Machine-learning estimates, not calculations

According to estimated HSE06, the Fe-on-Si substitution directly beside the Ge-on-Si substitution in β-Si3N4 has a binding energy associated with Fe_Si(-1) + Ge_Si(0) → Fe_Si–Ge_Si(-1) of -0.03 eV.

According to ML-estimated HSE06 hybrid DFT, a vacancy of O next to interstitial vanadium (V, which isn't a vacancy) in monoclinic HfO2 in P21/c (remark: shallow levels aren't counted) has a transition level (4+/3+) above Ev of 2.45 eV.

At the surrogate HSE06 level, Cl substituting for C and a single O atom replacing Si on neighbouring sites in 4H-SiC (remark: shallow levels aren't counted) shows a 0/-1 level, VBM-referenced of 2.97 eV.

At the ML-predicted HSE06 level, one Be atom in place of a host Zr atom adjacent to one Sb atom in place of a host Hf atom in Hf0.5Zr0.5O2 in hafnia's polar orthorhombic form, with Hf and Zr in alternate (001) planes shows an energy released by the reaction Be_Zr(-2) + Sb_Hf(+1) → Be_Zr–Sb_Hf(-1) of 0.69 eV.

At the ML-predicted HSE06 level, S substituting for Si paired with a Li atom at an interstitial site in diamond cubic Si in Fd-3m (remark: shallow levels aren't counted) shows a transition level above valence band (+2/+1) of 0.06 eV.

At the estimated HSE06 level, fluorine in place of one oxygen atom beside substitutional arsenic on the oxygen sublattice in monoclinic ZrO2 shows a stabilization energy of the pair in As_O(+1) + F_O(+1) → As_O–F_O(+2) of 0.17 eV.

At the estimated r2SCAN level, interstitial Sn atoms in the +2 charge state in Al2O3 in R-3c (corundum) shows an energy barrier for diffusion (excluding formation) of 2.6 eV.

According to ML-estimated r2SCAN, the Nb interstitial in the 0 charge state in ZnSe (zinc-blende) has a migration energy of 1.15 eV.

According to ML-HSE06, the Al_C-Cu_i complex in diamond has a defect-pair binding energy for Al_C(-1) + Cu_i(0) → Al_C–Cu_i(-1) of 0.4 eV.

According to surrogate HSE06, the 1NN complex of Mg at a site normally held by In with Ga at a site normally held by P in zinc-blende InP has a fixed-charge binding energy (q = +1) of 1.07 eV.

According to ML-estimated HSE06, N substituting for O adjacent to the Ta-on-Ti substitution in anatase (TiO2) (remark: shallow levels aren't counted) has a ε(+8/+6) − E_V of 1.27 eV.

According to ML-HSE06, an extra H atom between lattice sites and the N-on-S substitution side by side in zinc-blende ZnS has a defect-pair binding energy for N_S(-1) + H_i(+1) → N_S–H_i(0) of 2.14 eV.

According to ML-HSE06, the Cu interstitial paired with As occupying one B site at nearest-neighbour distance in cubic BAs in F-43m (remark: shallow levels aren't counted) has a transition level above valence band (+1/0) of 1.52 eV.

According to ML-predicted HSE06, one Mg atom in place of a host Ga atom directly beside an extra C atom between lattice sites in zinc-blende GaAs has a binding energy in the neutral charge state of 1.03 eV.

According to ML-predicted HSE06, the 1NN complex of Se at a site normally held by O with one N atom in place of a host O atom in bixbyite In2O3 (remark: shallow levels aren't counted) has a +6/+5 level relative to the VBM of 0.28 eV.

At the ML-HSE06 level, the Sb interstitial in the +1 charge state in WS2 in P63/mmc (bulk 2H) shows an energy barrier for diffusion (excluding formation) of 0.99 eV.

According to ML-predicted HSE06, Ga on Zn's site next to Ge on Zn's site in wurtzite ZnO (remark: shallow levels aren't counted) has a ε(+2/+1) above the valence band maximum of 2.01 eV.

According to estimated HSE06, substitutional Cl on the O sublattice next to a Li_Ti substitution in tetragonal SrTiO3 has a binding energy of the 0 complex of 0.63 eV.

According to surrogate HSE06, Si in place of one S atom next to a vacancy on the S site in 2H-MoS2 in P63/mmc (remark: shallow levels aren't counted) has a charge transition level (-1/-2) below the conduction band minimum of 0.46 eV.

According to surrogate HSE06, the Mg_Ca-Zn_Ca complex in CaF2 in Fm-3m has a binding energy (attraction positive) for Mg_Ca(0) + Zn_Ca(+1) → Mg_Ca–Zn_Ca(+1) of 0.33 eV.

According to ML-HSE06, the Al_Zn substitutional defect paired with a single Ti atom replacing Zn at nearest-neighbour distance in ZnTe in F-43m (remark: shallow levels aren't counted) has a +1/0 charge-state transition energy above the VBM of 1.91 eV.

At the ML-predicted r2SCAN level, the Lu interstitial [+3] in LaAlO3 in R-3c (rhombohedral) shows a kinetic barrier to long-range diffusion of 2.16 eV.

At the ML-predicted HSE06 level, the P-on-Cu substitution adjacent to an interstitial C atom in cuprite Cu2O (remark: shallow levels aren't counted) shows a ε(+1/0) − E_V of 0.63 eV.

At the estimated HSE06 level, Sb atom at an interstitial site with charge +1 in α-quartz SiO2 shows an activation energy for migration of 0.62 eV.